Estimated by a model fitted to DFT

1. monoclinic HfO2 (space group P21/c, #14), fluorine–lithium defect pair (F_O–Li_i): estimated DFT-HSE06 (remark: shallow levels aren't counted) (2+/0) CTL above the VBM 5.02 eV
2. 4H-SiC, bromine–bromine defect pair (Br_C–Br_C): ML-DFT-HSE06 (remark: shallow levels aren't counted) (3+/2+) CTL above the VBM 1.4 eV
3. corundum (Al2O3), beryllium–beryllium defect pair (Be_Al–Be_Al): ML-DFT-HSE06 (remark: shallow levels aren't counted) (1-/2-) CTL above the VBM 2.05 eV